To the reader: each result here is what a machine-learned model estimates the named functional would give, not a calculation or measurement. Some random noise has been added.

Within the ML-estimated HSE06 approximation, the binding energy (drop in energy from two distant neutral defects to one neutral pair) for a pair of adjacent defects in SiC (F-43m) comprising substitutional Mg on the Si site and Sb occupying one C site takes the value 2.6 eV.
The value we adopt for the ML-estimated HSE06 binding energy (drop in energy from two distant neutral defects to one neutral pair) of a complex of C on the Zn sublattice and Mo at an interstitial site at nearest-neighbour separation in zinc-blende ZnTe is 3.5 eV.
ML-estimated HSE06 pairwise binding energy for the nearest-neighbour pair of Re occupying one Si site and the Se-on-C substitution in SiC (P63mc) (remark: all defects neutral): about 2.64 eV.
If you need the pair binding energy for an extra Sc atom between lattice sites with one Se atom in place of a host Te atom as its nearest neighbour in ZnTe (remark: all defects neutral), ML-estimated HSE06 gives about -0.1 eV.
The ML-estimated HSE06 result for the pairwise binding energy of the nearest-neighbour configuration of the Sc_Si substitutional defect and the Na interstitial in Si (Fd-3m) (remark: all defects neutral) is 2.0 eV.
What does ML-estimated r2SCAN+rVV10 give for the relaxed film-substrate work of separation of an interface holding 0.17 ML of O between Ru(0001) and HfO2(001) (tetragonal zirconia structure) (remark: this method failed a lab check: a work of adhesion's change between two substrates)? about 2.0 J/m².
In ML-estimated r2SCAN, the work of separation associated with Cd(0001)/HfO2(110) (polar orthorhombic hafnia structure) with C at 5.5 atoms per nm² between film and substrate (remark: not checked against measurements) is 0.68 J/m2.
The ML-estimated r2SCAN functional places the interfacial segregation energy (energy at the preferred interface site, taking the semiconductor interior as zero) for interstitial Ru at the interface of amorphous HfO2 on Si(001) (remark: an idealized interface; a learned potential made the glass) at -0.78 eV.
When Ni at a site normally held by Ge as a nearest neighbour of the Sb_Ge substitutional defect in SiGe, ordered as zinc blende (the real alloy is random) (remark: all defects neutral) is treated with ML-estimated HSE06, the defect-defect binding energy is 1.0 eV.
For the Ti_i defect at the buried interface of Ni3Ge-covered Ge(110) (remark: an idealized interface), the dopant segregation energy (best interface site relative to the semiconductor interior, negative if the interface is preferred) expected from ML-estimated r2SCAN is -2.5 eV.
